- Rb₂Cs₂CdSb₂ (space group R-3m, rhombohedral): ML-r2SCAN+rVV10 estimated Eg^dir (with SOC) 1.05 eV
- Sr₃LaInW₂O₁₂ (space group R3m, rhombohedral): ML-r2SCAN meta-GGA estimated Eg^dir (with SOC) 3.44 eV
- Ga₃SbBr₆ (space group P4₂/m, tetragonal): ML-r2SCAN+rVV10 estimated Eg^dir (with SOC) 2.43 eV
- MgSr₃Te₄ (space group I-42m, tetragonal): ML-r2SCAN+rVV10 estimated Eg^dir (with SOC) 2.29 eV
- BaCa₂WN₄ (space group P-1, triclinic): ML-r2SCAN meta-GGA estimated Eg^dir (with SOC) 2.79 eV
- Tl4Mo4ClO12F3 (space group P63/m): ML-HSE06 hybrid DFT estimated Eg^dir (with SOC) 3.83 eV
- Rb₃Na₃SnBr₈ (space group R-3m, rhombohedral): ML-HSE06 hybrid DFT estimated Eg^dir (with SOC) 3.98 eV
- Sr₅Hf₃Ge₂H₁₀Se₂₀ (space group R3, rhombohedral): ML-r2SCAN+rVV10 estimated Eg^dir (with SOC) 2.16 eV